According to ML-r2SCAN+rVV10, the lead(111)–1L molybdenum diselenide interface has a rigid work of separation of 0.43 J m⁻². According to ML-r2SCAN+rVV10, the Ti3C2Cl2–1L tin monosulfide interface has a rigid work of separation of 0.25 J m⁻². According to ML-r2SCAN+rVV10, the titanium diselenide–1L zirconium trisulfide interface has a rigid work of separation of 0.28 J m⁻². According to ML-r2SCAN+rVV10, the HfSiS–1L palladium disulfide interface has a rigid work of separation of 0.29 J m⁻². According to ML-r2SCAN+rVV10, the gold(110)–1L lead iodide interface has a rigid work of separation of 0.48 J m⁻². At the ML-r2SCAN+rVV10 level, the 1T-TaS2–1L molybdenum disulfide interface shows a rigid work of separation of 0.31 J m⁻². At the ML-r2SCAN+rVV10 level, the purple plague (111)–1L zirconium nitride chloride interface shows a rigid work of separation of 0.36 J m⁻². At the ML-r2SCAN+rVV10 level, the Ti2CCl2–1L indium monoselenide interface shows a rigid work of separation of 0.22 J m⁻². According to ML-r2SCAN+rVV10, monolayer MoS2 on PdTe2 has a rigid work of separation of 0.28 J m⁻². According to ML-r2SCAN+rVV10, the Pt3Sn(111)–1L palladium disulfide interface has a rigid work of separation of 1.09 J m⁻². According to ML-r2SCAN+rVV10, the tungsten(110)–1L germanium selenide interface has a rigid work of separation of 4.05 J m⁻². According to ML-r2SCAN+rVV10, the cobalt disilicide (111)–1L bismuth selenide interface has a rigid work of separation of 0.40 J m⁻². According to ML-r2SCAN+rVV10, monolayer PbI2 on Fe(110) has a rigid work of separation of 1.32 J m⁻². At the ML-r2SCAN+rVV10 level, the titanium(0001)–1L antimony telluride interface shows a rigid work of separation of 4.03 J m⁻². At the ML-r2SCAN+rVV10 level, the vanadium disulfide–1L bismuth oxybromide interface shows a rigid work of separation of 0.25 J m⁻². According to ML-r2SCAN+rVV10, the iron(110)–1L bismuth telluride interface has a rigid work of separation of 2.30 J m⁻². At the ML-r2SCAN+rVV10 level, the antimony(01-12)–1L tin monoxide interface shows a rigid work of separation of 0.30 J m⁻². According to ML-r2SCAN+rVV10, the nickel(100)–1L MoSi2N4 interface has a rigid work of separation of 0.80 J m⁻². At the ML-r2SCAN+rVV10 level, the Nb2CS2–1L zirconium trisulfide interface shows a rigid work of separation of 0.29 J m⁻². According to ML-r2SCAN+rVV10, the niobium diselenide–1L bismuth telluride interface has a rigid work of separation of 0.28 J m⁻². At the ML-r2SCAN+rVV10 level, the zirconium silicon sulfide–1L lead iodide interface shows a rigid work of separation of 0.23 J m⁻². According to ML-r2SCAN+rVV10, the PtTe–1L α-In2Se3 (octahedral indium down) interface has a rigid work of separation of 0.36 J m⁻². According to ML-r2SCAN+rVV10, the 1T-TaS2–1L germanium monosulfide interface has a rigid work of separation of 0.33 J m⁻². At the ML-r2SCAN+rVV10 level, the zirconium silicon sulfide–1L molybdenum diselenide interface shows a rigid work of separation of 0.30 J m⁻². According to ML-r2SCAN+rVV10, the Ti2CCl2–1L WSSe (S side down) interface has a rigid work of separation of 0.29 J m⁻². According to ML-r2SCAN+rVV10, the tantalum carbide (100)–1L WSi2N4 interface has a rigid work of separation of 0.44 J m⁻². According to ML-r2SCAN+rVV10, the titanium ditelluride–1L bismuth oxybromide interface has a rigid work of separation of 0.22 J m⁻². At the ML-r2SCAN+rVV10 level, the indium(101)–1L lead iodide interface shows a rigid work of separation of 0.26 J m⁻². At the ML-r2SCAN+rVV10 level, the rhodium(110)–1L tin monosulfide interface shows a rigid work of separation of 3.75 J m⁻². According to ML-r2SCAN+rVV10, the iron(110)–1L palladium disulfide interface has a rigid work of separation of 3.27 J m⁻². According to ML-r2SCAN+rVV10, the cobalt(0001)–1L antimonene interface has a rigid work of separation of 1.45 J m⁻². At the ML-r2SCAN+rVV10 level, the molybdenum(111)–1L indium monoselenide interface shows a rigid work of separation of 4.24 J m⁻².